{"compound": "Li₂GeO₃", "space_group": "Cmc2₁, #36", "system": "Mg substitutional on Li (Mg_Li), in the growth that favours it most", "method": "ML-r2SCAN with HSE06 band edges", "remark": "further charges may be stable", "midgap formation energy [eV]": -0.32}
{"compound": "nickel tin oxide Ni₂SnO₄", "space_group": "Imma, #74", "system": "Ni vacancy (V_Ni), in the growth that favours it most", "method": "ML-r2SCAN with HSE06 band edges", "remark": "further charges may be stable", "midgap formation energy [eV]": 2.71}
{"compound": "Li₂SbS₃", "space_group": "P-1, #2", "system": "S vacancy (V_S), in the growth that favours it most", "method": "ML-r2SCAN+rVV10 with HSE06 band edges", "remark": "further charges may be stable", "midgap formation energy [eV]": 0.62}
{"compound": "barium tin fluoride BaSnF₆", "space_group": "R-3, #148", "system": "Sb substitutional on Sn (Sb_Sn), in the growth that favours it most", "method": "ML-r2SCAN with HSE06 band edges", "remark": "further charges may be stable", "midgap formation energy [eV]": -0.95}
{"compound": "Bi₃(S₂O₅)(SO₃)₃Br", "space_group": "P2₁, #4", "system": "Cl substitutional on S (Cl_S)", "method": "an ML model of the study of a defect (r2SCAN, against HSE06's band edges, with one trapped carrier's self-interaction removed)", "remark": "further charges may be stable", "defect formation energy at mid-gap under the most favorable growth conditions [eV]": 1.46}
{"compound": "Zn₄Se₃S", "space_group": "P-43m, #215", "system": "H in an interstitial position (Hᵢ), in the growth that favours it most", "method": "ML-r2SCAN with HSE06 band edges", "remark": "further charges may be stable", "midgap formation energy [eV]": 1.90}
{"compound": "SmSeF", "space_group": "P2₁/m, #11", "system": "Se-on-F antisite defect (Se_F), in the growth that favours it most", "method": "ML-r2SCAN with HSE06 band edges", "remark": "further charges may be stable", "midgap formation energy [eV]": 1.77}
{"compound": "magnesium cadmium sulfide MgCd₄S₅", "space_group": "R3m, #160", "system": "S self-interstitial (Sᵢ), in the growth that favours it most", "method": "ML-r2SCAN+rVV10 with HSE06 band edges", "remark": "further charges may be stable", "midgap formation energy [eV]": 1.36}